Estimates for ideal, clean interfaces

Compound; Theory; Remark; Work of separation W_sep [J/m^2]
ZrRu(111)/LiF(100); ML-estimated r2SCAN+rVV10; this method failed a lab check: work of separation; 0.64
MnIr(110)/GdNbO₄(010); ML-estimated r2SCAN+rVV10; this method failed a lab check: work of separation; 1.62